## HfTiRu2 [Fm-3m]
ML-r2SCAN results
modulus of elasticity in shear: 110 GPa

## Bi3Ni on HfO2
ML-r2SCAN results
remark: a learned potential made the glass
ideal work of separation with unrelaxed surfaces: 0.17 J/m²